Estimated by a model fitted to DFT

GeO2 (space group P3121), C migration by the interstitial mechanism, α-quartz, charge +2
functional: ML-predicted HSE
migration barrier: 1.26 eV

C-type yttrium oxide, Al(Y)–Ba(Y) complex
functional: surrogate HSE
binding energy (positive if they attract) (Al_Y(+1) + Ba_Y(0) → Al_Y–Ba_Y(+1)): 1.09 eV

4H-silicon carbide, Al(Si)–Se(C) complex
functional: estimated HSE
remark: shallow levels aren't counted
transition level above valence band (+1/0): 2.94 eV

θ-alumina, Na(Al)–Sc(Al) complex
functional: estimated HSE
remark: shallow levels aren't counted
transition level above valence band (0/-1): 1.28 eV

diamond-cubic germanium (space group Fd-3m), In(Ge)–Mg(Ge) complex
functional: ML-HSE
remark: shallow levels aren't counted
transition level below conduction band (-2/-3): 0.07 eV

rutile titanium dioxide, Re(Ti)–N(i) complex
functional: ML-HSE
binding energy (positive if they attract) (between neutral defects): 1.31 eV

wurtzite gallium nitride, C(Ga)–Si(N) complex
functional: estimated HSE
binding energy (positive if they attract) (C_Ga(+1) + Si_N(+1) → C_Ga–Si_N(+2)): 2 eV

ordered In0.5Ga0.5As (space group P-4m2), Au(i) diffusion, ordered zinc-blende, q=-1
functional: ML-estimated r²SCAN
migration barrier: 0.58 eV

hafnium oxide (HfO2) (space group Pca2_1), B(i) diffusion, polar orthorhombic, q=+1
functional: ML-r²SCAN
migration barrier: 1.11 eV

alpha-quartz silica (space group P3_221), F(i)–K(i) complex
functional: ML-HSE
remark: shallow levels aren't counted
transition level above valence band (0/-2): 7.41 eV

2H-tungsten diselenide (space group P6_3/mmc), C(W)–Mo(W) complex
functional: ML-estimated HSE
binding energy (positive if they attract) (between neutral defects): -0.02 eV

wurtzite aluminum nitride, Ga(N)–Sc(Al) complex
functional: ML-HSE
remark: shallow levels aren't counted
transition level below conduction band (+4/+3): 4.82 eV